Estimates for ideal, clean interfaces

Formula & Method & Remark & Work of separation (WoS) [J/m²] \\
\hline
R-3m As(0001) on P42/mnm MgF2(100) & ML-predicted r²SCAN+rVV10 & this method failed a lab check: work of separation & 0.2 \\
P4/mmm FePt(100) on P42/mnm RuO2(110) & ML-predicted r²SCAN+rVV10 & - & 2.76 \\
CaTiO$_3$(100) (Pnma) covered by TiB$_2$(0001) (P6/mmm) & ML-predicted r²SCAN+rVV10 & this method failed a lab check: work of separation & 3.17 \\
P6/mmm NbAu2(11-20) on Pm-3n Mo3Ge(100) & ML-predicted r²SCAN+rVV10 & - & 3.81 \\
LaTaO$_4$(100) (P2$_1$/c) covered by HfW$_2$(110) (Fd$\bar{3}$m) & ML-predicted r²SCAN+rVV10 & this method failed a lab check: work of separation & 2.06 \\
Sr$_2$NBr(10$\bar{1}$4) (R$\bar{3}$m) covered by HgF$_2$(110) (Fm$\bar{3}$m) & ML-predicted r²SCAN+rVV10 & - & 1.95 \\
CuAl(10$\bar{1}$) (C2/m) covered by Ta$_2$Si(211) (I4/mcm) & ML-predicted r²SCAN+rVV10 & - & 3.56 \\
Pt$_2$B(0001) (P6$_3$/mmc) covered by NdHg(111) (Pm$\bar{3}$m) & ML-predicted r²SCAN+rVV10 & - & 3.07 \\